1. BaMg<sub>2</sub>Ga (#63): ML-DFT-r2SCAN bulk modulus 29.9 GPa
2. Y2PtAl3 (R-3m): ML-DFT-r2SCAN bulk modulus 105 GPa